Learned estimates of DFT results (not calculations).

Co<sub>4</sub>Ga<sub>3</sub>InZn<sub>11</sub>Y<sub>2</sub> in P6/mmm / ML-DFT (r2SCAN) / E<sub>coh</sub> 2.80 eV/atom